Estimates for ideal, clean interfaces

Task: estimate the surrogate r²SCAN+rVV10 result for Pm-3m Ti3InN(111) on Pm-3m SrTl(111).
Answer: work per unit area to separate the interface into two free surfaces 2.24 J/m2

Task: estimate the surrogate r²SCAN+rVV10 result for PtO2(100) [Pnnm] covered by PaIr3(110) [Pm-3m] (remark: this method failed a lab check: work of separation).
Answer: work per unit area to separate the interface into two free surfaces 4.55 J/m2

Task: estimate the surrogate r²SCAN+rVV10 result for AgCl(100) [Fm-3m] covered by WC(10-10) [P-6m2] (remark: this method failed a lab check: work of separation).
Answer: work per unit area to separate the interface into two free surfaces 1.06 J/m2

Task: estimate the surrogate r²SCAN+rVV10 result for Ti5Se4(110) [I4/m] covered by Pd(100) [Fm-3m].
Answer: work per unit area to separate the interface into two free surfaces 2.47 J/m2

Task: estimate the surrogate r²SCAN+rVV10 result for Li3NbO4(100) [I-43m] covered by LaP(100) [Fm-3m].
Answer: work per unit area to separate the interface into two free surfaces 0.57 J/m2

Q: What does surrogate r²SCAN+rVV10 give for I4/mmm La2O2Te(101) on R3m Sb2TeSe2(0001)?
A: The work per unit area to separate the interface into two free surfaces is 0.41 J/m2.

Task: estimate the surrogate r²SCAN+rVV10 result for Cu2ZnGeS4(001) [I-42m] covered by SbI3(10-11) [R-3].
Answer: work per unit area to separate the interface into two free surfaces 0.33 J/m2

Task: estimate the surrogate r²SCAN+rVV10 result for KLaTe2(10-14) [R-3m] covered by Nb3Se4(10-10) [P6_3/m] (remark: this method failed a lab check: work of separation).
Answer: work per unit area to separate the interface into two free surfaces 0.96 J/m2

Task: estimate the surrogate r²SCAN+rVV10 result for Cu2CdSiTe4(103) [I-42m] covered by MoS2(0001) [P6_3/mmc].
Answer: work per unit area to separate the interface into two free surfaces 0.27 J/m2

Task: estimate the surrogate r²SCAN+rVV10 result for Cr3Si(111) [Pm-3n] covered by Tc(10-10) [P6_3/mmc].
Answer: work per unit area to separate the interface into two free surfaces 5.41 J/m2

Q: What does surrogate r²SCAN+rVV10 give for CaTi2O4(010) [Cmcm] covered by TiAlN2(001) [P4/mmm] [rock salt (100)]?
A: The work per unit area to separate the interface into two free surfaces is 2.48 J/m2.

Task: estimate the surrogate r²SCAN+rVV10 result for MoN(10-10) [P6_3mc] covered by YbHg(100) [Pm-3m].
Answer: work per unit area to separate the interface into two free surfaces 2.86 J/m2